Compound, Space group, Functional, Result
Ba₂Hf₃PtIn₂, "P1̄, #2", ML-r2SCAN, density of states at the Fermi level 0.69 per eV per atom
Mn₄Rh₃, "R3̄, #148", ML-r2SCAN, transverse elastic wave velocity vt 2.94 km/s
BeCrGaTeS3, P1, ML-r2SCAN+rVV10, E-modulus 89 GPa
KInF₄ (potassium tetrafluoroindate), "Immm, #71", ML-r2SCAN, bulk modulus divided by modulus of rigidity 2.20
TaNb₆Sb, "Amm2, #38", ML-r2SCAN, E-modulus 151 GPa
K₅Se₃, "I4/m, #87", ML-r2SCAN+rVV10 shifted to the HSE06 gap, RI at 589 nm (along c) 2.16
RhIr₂Al₄, "R3̄m, #166", ML-r2SCAN, Debye temperature θD 421 K
Zr₃Pd₅, "I4/mmm, #139", ML-r2SCAN, imaginary part of the interband dielectric function at 1.5 eV 13.2
SrAg₆Zn₄, "P6̄m2, #187", ML-r2SCAN, minimum Drude plasma frequency over polarization directions 5.51 eV
MgS₄O₁₂, "P3m1, #156", ML-r2SCAN+U shifted to the HSE06 gap, RI at 589 nm 1.60
Mg₂(SeO₄)(OH)₂, "C2/c, #15", ML-r2SCAN, vibrational free energy at 298 K 100 meV per atom
FrCs₇H₄Br₄, "P4/m, #83", ML-r2SCAN + spin-orbit coupling, energy separation of the spin-split valence bands 0.00 meV